Output of a DFT surrogate for real and hypothetical materials (not first-principles results):

CuNiPtGa [No. 216] / ML-r2SCAN / reflectance at 650 nm: 57.2 %
YHf3S6 [C2/m] / ML-r²SCAN+rVV10 / reflectance at 650 nm: 28.4 %
InSc12 [No. 139] / ML-r2SCAN / reflectance at 650 nm: 55.9 %
Y2IrRe3 [No. 194] / ML-r2SCAN / reflectance at 650 nm: 60.9 %